Approximate values from a learned model for real and hypothetical materials (not calculations)

Compound & Functional & Electron barrier [eV] \\
\hline
Au(111) on a Sc2O3(110) substrate & ML-r2SCAN+rVV10 with HSE06 band edges & 3.21 \\
Al(111) on a Li2SiO3(100) substrate & ML-r2SCAN+rVV10 with HSE06 band edges & 2.48 \\